Estimated by a model fitted to DFT

When Asᵢ migration in α-quartz GeO₂ [P3₁21] (1+ charge state) is calculated with estimated r2SCAN, the migration barrier is 1.09 eV.

We ran ML-predicted HSE06 on a substitutional Re impurity at the Al site paired with an O vacancy defect in θ-Al₂O₃ [C2/m] (remark: shallow levels aren't counted) and found that its transition level above valence band (0/-1) is 5.26 eV.